A fitted model's guesses for possibly hypothetical materials:

When La3BeCrS7 [#173] is calculated with ML-r²SCAN+rVV10, the shear modulus of elasticity is 34 GPa.